ML-DFT (r2SCAN) predicts that the Gd-Ir-Sn compound GdIrSn₅ [P4/mmm, no. 123] has a plasma energy of 3.9 eV.

ML-DFT (r2SCAN) predicts that the Ca-Zr-Ir-Al compound CaZrIr₂Al [I-4m2, no. 119] has a plasma energy of 3.6 eV.

ML-DFT (r2SCAN) gives EuMgCo₃Ni₆Pt₉ [R-3, no. 148] a plasma energy of 3.1 eV.

ML-DFT (r2SCAN) predicts that the Sc-Co-Pd compound Sc₅Co₄Pd [P4/mmm, no. 123] has a plasma energy of 3.8 eV.

ML-DFT (r2SCAN) predicts that HfZr2NbAl8 [R3m] has a plasma energy of 2.8 eV.

ML-DFT (r2SCAN) gives ScTaN2 [Pnma] a r2SCAN plasma frequency of 1.9 eV.

ML-DFT (r2SCAN) predicts that ordered Zr₀.₅Ti₀.₅Rh [Cmcm, no. 63] has a plasma energy of 3.4 eV.

ML-DFT (r2SCAN) gives Y₃Al₇B₃MoPd₆Ru₆ [P4/mmm, no. 123] a plasma energy of 2.9 eV.

ML-DFT (r2SCAN) predicts that the Sc-Rh-Au-Zn compound ScRhAuZn [F-43m, no. 216] has a plasma energy of 6.2 eV.

ML-DFT (r2SCAN) gives FeCu₃B₂P₄Se₂ [C2/m, no. 12] a plasma energy of 2.1 eV.

ML-DFT (r2SCAN) gives the La-Y-Ti-Sn compound La₇YTi₄Sn₄ [P2₁/m, no. 11] a plasma energy of 1.4 eV.

ML-DFT (r2SCAN) predicts that Hf6SnAl [P4/mmm] has a plasma energy of 3.4 eV.